# Approximate values from a learned model for real and hypothetical materials (not simulated directly)

With ML-r2SCAN, we obtain for V₆ON₂ (Pnnm, no. 58) a Poisson's ratio (μ) of 0.258.